Rough figures, taken from calculations and perturbed at random

approximate HSE06 run on monoclinic HfO2, vacancy of Hf next to a vacancy of O (remark: v_Hf(-4) may not be converged) finished: binding energy (positive if they attract) (v_Hf(-4) + v_O(+2) → v_Hf–v_O(-2)) = 3.64 eV
approximate HSE06 run on wurtzite GaN, complex of P on the N site and a missing Ga atom (remark: P_N–v_Ga can rearrange into a lower defect) finished: ε(-2/-3) above the valence band maximum = 2.73 eV
approximate HSE06 run on monoclinic ZrO2, one Hf atom in place of a host Zr atom in the first coordination shell of one Al atom in place of a host Zr atom finished: energy of the 0/-1 transition above the valence band top = 0.94 eV
approximate HSE06 run on corundum (Al2O3), fluorine substituting for oxygen paired with an oxygen vacancy finished: transition level above valence band (0/-1) = 6.84 eV